Co₃Al₃Sn in R3̄m, interchange of one Co atom and one Sn atom, charge: 0; ML-r²SCAN; energy cost of swapping two nearby atoms 2.03 eV
Hf₁₉C₁₂Te₅ in P2/m, interchange of one Hf atom and one C atom, charge: 0; ML-r²SCAN; energy cost of swapping two nearby atoms 7.01 eV
Pd₄Si in Cmmm, interchange of one Si atom and one Pd atom, charge: 0; ML-r²SCAN; energy cost of swapping two nearby atoms 2.55 eV
Ca₂Si₃O₈ in P4₃32, interchange of one Si atom and one Ca atom, charge: 0; ML-r²SCAN; energy cost of swapping two nearby atoms 5.61 eV
TaMn₆Ge₆ in P6/mmm, interchange of one Ge atom and one Mn atom, charge: 0; ML-r²SCAN; energy cost of swapping two nearby atoms 2.49 eV
Mg₂Zr₃NpS₈ in C2/m, interchange of one Zr atom and one Np atom, charge: 0; ML-r²SCAN; energy cost of swapping two nearby atoms 0.23 eV
La₂ThO₅ in R3̄m, interchange of one Th atom and one La atom, charge: 0; ML-r²SCAN; energy cost of swapping two nearby atoms 0.02 eV
Ti₃Pd₅ in Ibam, interchange of one Pd atom and one Ti atom, charge: 0; ML-r²SCAN; energy cost of swapping two nearby atoms 0.80 eV
BaNiSnSe₂S₂ in P4/nbm, interchange of one Sn atom and one Se atom, charge: 0; ML-r²SCAN+rVV10; energy cost of swapping two nearby atoms 3.01 eV
Ca₂Pt₂Zn₃ in C2/m, interchange of one Pt atom and one Zn atom, charge: 0; ML-r²SCAN; energy cost of swapping two nearby atoms 0.84 eV
ZnHfWO₆ in P4̄3m, interchange of one Hf atom and one Zn atom, charge: 0; ML-r²SCAN; energy cost of swapping two nearby atoms 0.58 eV
ScPt3 in P63/mmc, Pt and Sc on each other's sites, charge: 0; ML-r²SCAN; energy cost of swapping two nearby atoms 2.78 eV
Ba₆Al₁₈Co₄SiO₃₉ in Cmmm, interchange of one Ba atom and one Co atom, charge: 0; ML-r²SCAN+U; energy cost of swapping two nearby atoms 3.28 eV
As₂S₃ (arsenic trisulfide) in Pnma, interchange of one As atom and one S atom, charge: 0; ML-r²SCAN+rVV10; energy cost of swapping two nearby atoms 1.73 eV
CaAgAs in P4/nmm, As and Ag on each other's sites, charge: 0; ML-r²SCAN; energy cost of swapping two nearby atoms 2.77 eV
TaIrTe₄ (tantalum iridium telluride) in Pmn2₁, interchange of one Te atom and one Ir atom, charge: 0; ML-r²SCAN; energy cost of swapping two nearby atoms 2.94 eV
Ca₃Zn₃Se₂O₁₂ in Ia3̄d, interchange of one Ca atom and one Zn atom, charge: 0; ML-r²SCAN; energy cost of swapping two nearby atoms 2.66 eV
YCr₆Si₆ in Amm2, interchange of one Cr atom and one Y atom, charge: 0; ML-r²SCAN; energy cost of swapping two nearby atoms 2.24 eV
Zn2SnGeP4 in I-4, Ge and Sn on each other's sites, charge: 0; ML-r²SCAN+rVV10; energy cost of swapping two nearby atoms 0.03 eV
Mg₃GaBi₂ in C2/m, interchange of one Bi atom and one Mg atom, charge: 0; ML-r²SCAN+rVV10; energy cost of swapping two nearby atoms 1.38 eV
HgCdTe2 in P-4m2, Cd and Hg on each other's sites, charge: 0; ML-r²SCAN+rVV10; energy cost of swapping two nearby atoms 0.00 eV
ZnHfN2 in P3m1, Zn and Hf on each other's sites, charge: 0; ML-r²SCAN; energy cost of swapping two nearby atoms 1.70 eV
ZnAl₁₂ in Im3̄, interchange of one Al atom and one Zn atom, charge: 0; ML-r²SCAN; energy cost of swapping two nearby atoms 0.32 eV
CoP (cobalt monophosphide) in P6₃mc, interchange of one Co atom and one P atom, charge: 0; ML-r²SCAN; energy cost of swapping two nearby atoms 4.19 eV
Rh2Ga9 in P21/c, Ga and Rh on each other's sites, charge: 0; ML-r²SCAN; energy cost of swapping two nearby atoms 1.70 eV
Fr5AuH4 in C2, Fr and Au on each other's sites, charge: 0; ML-r²SCAN; energy cost of swapping two nearby atoms 1.43 eV
ZrBeAg₂Te₂Se₂ in P3̄, interchange of one Be atom and one Zr atom, charge: 0; ML-r²SCAN+rVV10; energy cost of swapping two nearby atoms 1.75 eV
Y₄ZnPTe₂ in P2/m, interchange of one P atom and one Y atom, charge: 0; ML-r²SCAN+rVV10; energy cost of swapping two nearby atoms 6.55 eV
Ag₂SiS₃ in Cmc2₁, interchange of one Ag atom and one Si atom, charge: 0; ML-r²SCAN; energy cost of swapping two nearby atoms 2.71 eV
Sc5C3As in C2/m, Sc and C on each other's sites, charge: 0; ML-r²SCAN; energy cost of swapping two nearby atoms 6.68 eV
Ba23Sr8AgO32 in P4/mmm, Sr and Ba on each other's sites, charge: 0; ML-r²SCAN; energy cost of swapping two nearby atoms -0.41 eV
WCuSi₂ in Cm, interchange of one W atom and one Cu atom, charge: 0; ML-r²SCAN; energy cost of swapping two nearby atoms 2.35 eV